Machine-learning estimates, not calculations

* baddeleyite-type HfO2, complex of carbon substituting for hafnium and substitutional cadmium on the hafnium sublattice: surrogate HSE06 binding energy for all-neutral constituents 1.32 eV
* silicon, La_Si-Cu_i complex: ML-estimated HSE06 binding energy (positive if they attract) (between neutral defects) 1.18 eV
* C (space group Fd-3m), Ni migration by the vacancy mechanism, diamond-cubic, on C's site, paired with a vacancy of C, charge +1: estimated HSE06 activation energy for migration 6.93 eV
* β-Si3N4, substitutional Sc on the Si sublattice next to an extra, interstitial K atom: ML-HSE06 (remark: shallow levels aren't counted) position of the +1/0 level above the VBM 0.15 eV